Surrogate-model predictions for materials that may not exist (not calculations)

## a-Ge0.51Se0.49
ML-r2SCAN+rVV10 results
remark: a learned potential made the glass
mean nearest-neighbour bond distance: 2.485 Å